GeS [Pnma], Ge and S on each other's sites, charge: 0 by ML-r2SCAN+rVV10 -> energy cost of swapping two nearby atoms 2.82 eV